Surrogate-model predictions

When a film of orthorhombic CaSO4(100) on t-ZrO2(101) is calculated with surrogate r²SCAN+rVV10, the work of separation is 1.06 J/m².